Surrogate-model predictions

Crystal & Functional & Remark & Ideal work of separation [J/m^2] \\
\hline
rhombohedral NiS(11-20) on top of tetragonal MoO2(101) & ML-estimated r2SCAN+rVV10 & - & 1.1 \\
Zr(0001)–WSi2(110) (molybdenum disilicide structure) interface & ML-estimated r2SCAN+rVV10 & this method has passed no lab check, and failed one on pairs that react & 4.2 \\